Wherever a method is named below, the value is a machine-learned estimate of what it would give, not a calculation or measurement. Some random noise has been added.

The value we adopt for the surrogate HSE06 pairing energy (isolated neutral defects minus neutral pair, positive if bound) of a complex of the Br-on-N substitution and a single Ag interstitial at nearest-neighbour separation in Si3N4 (P63/m) is 0.12 eV.
According to surrogate HSE06, the defect-defect binding energy for one Cl atom in place of a host P atom next to the Co_i defect in GaP (F-43m) (remark: all defects neutral) equals about 0.3 eV.
With surrogate HSE06, the pair binding energy (energy of the isolated neutral defects minus that of the neutral pair) for wurtzite GaN with Zr on the Ga sublattice sitting right next to vanadium at an interstitial site is 1.03 eV.
For the neutral-pair binding energy of interstitial Mn and Si at a site normally held by N side by side in cubic BN, surrogate HSE06 yields 4.3 eV.
This section concerns LaAlO3 (R-3c) containing interstitial C and the Sc_Al substitutional defect as nearest neighbours (remark: all defects neutral), whose pairwise binding energy in surrogate HSE06 is 0.2 eV.
This section concerns the As_Ge substitutional defect and Sn substituting for Ge on neighbouring sites in rutile GeO2, whose pairing energy (isolated neutral defects minus neutral pair, positive if bound) in surrogate HSE06 is about 0.7 eV.
For the pair stabilization energy (energy saved by combining two neutral defects into a neutral complex) of the Cd_Al substitutional defect paired with a single Li atom replacing Al at nearest-neighbour distance in α-Al2O3, surrogate HSE06 yields -0.8 eV.
In the case of a vacant W site in monolayer WSe2 after capturing one Ti atom adsorbed on the sheet (remark: all defects neutral), the defect-pair binding energy from surrogate HSE06 is about 6.39 eV.
According to surrogate HSE06, the neutral-state binding energy for one Al atom in an interstitial position in the first coordination shell of Ga on the B sublattice in BN (P63/mmc) equals about 2.3 eV.
For a pair of adjacent defects in wurtzite GaN comprising a single P atom replacing N and Sb substituting for N, we find the surrogate HSE06 neutral complex binding energy to be 0.4 eV.
Result for a defect pair in MoS2 (P63/mmc) with the Ti_Mo substitutional defect next to one Na atom in an interstitial position, surrogate HSE06 level, pair binding energy (energy of the isolated neutral defects minus that of the neutral pair): about 1.4 eV.
Within surrogate HSE06, the defect-defect binding energy for F substituting for O with Ag on the Sc sublattice as its nearest neighbour in Sc2O3 (remark: all defects neutral) comes to 4.7 eV.
The short answer is that the surrogate HSE06 pair binding energy for a complex of an interstitial F atom and an interstitial B atom at nearest-neighbour separation in zinc-blende AlAs (remark: all defects neutral) is 2.0 eV.
Within the surrogate HSE06 approximation, the binding energy (drop in energy from two distant neutral defects to one neutral pair) for the Al interstitial and Be occupying one Ti site side by side in rutile TiO2 takes the value 5.3 eV.
Method: surrogate HSE06; property: binding energy (drop in energy from two distant neutral defects to one neutral pair); structure: the nearest-neighbour pair of a single Ti vacancy and a single Br atom replacing O in TiO2 (P42/mnm); value: 5.4 eV.
The surrogate HSE06 value of the pair binding energy (neutral charge states, negative if unbound) for P occupying one Hf site and S occupying one O site on neighbouring sites in Hf0.5Zr0.5O2 in hafnia's polar orthorhombic form, with Hf and Zr in alternate (001) planes is about 1.1 eV.
